Surrogate-model predictions

| crystal | symmetry | case | theory | migration barrier [eV] |
|---|---|---|---|---|
| SiC | F-43m | S migration by the interstitial mechanism, 3C, charge -2 | ML-estimated r²SCAN | 1.81 |
| monoclinic ZrO<sub>2</sub> | P2<sub>1</sub>/c | S<sub>i</sub> diffusion, neutral charge state | ML-r²SCAN | 1.76 |
| ZnSe | F-43m | In migration by the vacancy mechanism, zinc-blende, on Zn's site, paired with a vacancy of Zn, charge -1 | ML-HSE | 1.57 |
| InP | F-43m | Ge migration by the interstitial mechanism, zinc-blende, charge 0 | ML-estimated HSE | 0.86 |
| diamond-cubic C | Fd-3m | Mo<sub>i</sub> diffusion, 2+ charge state | ML-predicted HSE | 3.1 |
| wurtzite BeO | P6<sub>3</sub>mc | V<sub>O</sub>-mediated P<sub>O</sub> diffusion, 3+ charge state | ML-estimated r²SCAN | 2.79 |
| GaP | F-43m | Pd migration by the interstitial mechanism, zinc-blende, charge 0 | ML-r²SCAN | 0.44 |